Rough figures, taken from calculations and perturbed at random.

We report the approximate r²SCAN with HSE06 band edges Schottky barrier to the conduction band for the interface between Sc3Si5 and AlGaN2(000-1) (remark: this method failed its lab check) as about 1.83 eV.
For the Schottky barrier to the conduction band of the ZrAl3(001)/BAs(110) interface (remark: this method failed a lab check: a barrier's change between two metals on one substrate), approximate r²SCAN+rVV10 with HSE06 band edges yields 1.2 eV.
Q: What is the approximate r²SCAN with HSE06 band edges Schottky barrier to the conduction band for the interface between LaPt5 and SiGe(001) (remark: this method failed its lab check)? A: about 0.95 eV.
The short answer is that the approximate r²SCAN with HSE06 band edges Schottky barrier to the conduction band for the interface between WC and ZnO(0001) (remark: this method failed its lab check) is about -1.09 eV.
Within approximate r²SCAN with HSE06 band edges, the Schottky barrier to the conduction band for the interface between IrSn2 and AlN(000-1) (remark: this method failed its lab check) comes to 3.1 eV.
